{"formula": "Zn3TiO5", "sg": "Pmn2_1", "case": "zinc vacancy", "xc": "ML-DD-RSH-CAM", "remark": "further charges may be stable", "transition level above valence band (0/-1) [eV]": 1.90}
{"formula": "CsHoCdTe3", "sg": "Cmcm", "case": "Zr on Ho's site", "xc": "ML-r2SCAN+rVV10 with HSE06 band edges", "remark": "further charges may be stable; 4f levels left out", "transition level above valence band (0/-1) [eV]": 1.97}